Estimates, from a fitted model

# ML-estimated fundamental band gap [eV]; ML-estimated formation enthalpy [eV/atom]
O4Cs19K19Hg7Br4Se19: 2.1 -1.2
GdGa(SbO4)2: 3.6 -2.3
Pr2ScNb0.95Cr0.05O7: 3.4 -3.6
BaLuO8W2 (P-1): 4.0 -2.9
GaBi2O4Cl (C2/m): 2.7 -1.6
SrV3.4P0.6O9: 1.7 -2.7
Cu1.9Ca0.1O (Pn-3m): 2.4 -0.71
Cs3Sb1.5Bi0.5Br9 (P-3m1): 2.4 -1.3